At the ML-r²SCAN level, the (10-10) surface of Zr5SiSb3 (P63/mcm) shows a work function of 4.13 eV. At the ML-PBEsol level, ScNbO4 (I41/a) shows a shear modulus G of 47.5 GPa. At the ML-r²SCAN+rVV10 level, CaSbS2Br (Pnma) shows a hole eff. mass of 1.79 m_0. At the ML-r²SCAN+rVV10 with HSE06 band edges level, Fm-3m Au(110) on F-43m BP(110) (remark: this method failed a lab check) shows an n-type barrier height of 1.26 eV.